compound	symmetry	theory	remark	result
W(110) in contact with SrMoO₄(001) (scheelite structure)	-	ML-r2SCAN+rVV10 with HSE06 band edges	-	electron barrier 0.8 eV
Co₆PdRh	Fm3̄m	ML-r2SCAN	-	estimated band gap 0.0 eV
GePt₂SbSr	P2₁/m	ML-r2SCAN	-	bulk modulus 103 GPa
amorphous (Sn₀.₃₈Zr₀.₃₃Ge₀.₂₉)O₂	-	ML-r2SCAN+rVV10	a learned potential made the glass	density 5.5 g/cm³
Ba₃Ge₂Rh₂	Immm	ML-r2SCAN	-	resistivity at 300 K 97 μΩ cm
amorphous Ag6Te75Se19	-	ML-r2SCAN+rVV10	a learned potential made the glass	formation energy 0.1 eV/atom
K₂PtCl₆(110) on top of SnO₂(100)	-	ML-r2SCAN+rVV10	this method failed a lab check	work of separation 0.2 J/m²
amorphous Si₂₅.₈Al₁₀.₅O₅₆N₇.₆	-	an ML model of a learned potential	-	density 2.5 g/cm³
LaIr₂ on an AlN(101̄0) substrate	-	ML-r2SCAN with HSE06 band edges	this method failed a lab check	electron barrier 3.2 eV
CI₂Sc₂(011̄2) slab	R3̄m	ML-r2SCAN+rVV10	-	ionization potential 4.9 eV
Ag(001) in contact with ZnAl₂O₄(001) (spinel structure)	-	ML-r2SCAN+rVV10 with HSE06 band edges	-	electron barrier 2.3 eV
AlGaN₂(010) [wurtzite (10-10)]/Ca₂Ta₂O₇(110)	-	ML-r2SCAN+rVV10 with HSE06 band edges	-	valence offset (film less substrate) -0.3 eV